Learned estimates of DFT results for real and hypothetical materials (not simulated directly)

1. O-doped Pt at 650 K: ML-r²SCAN Gibbs free energy of grain boundary segregation -0.50 eV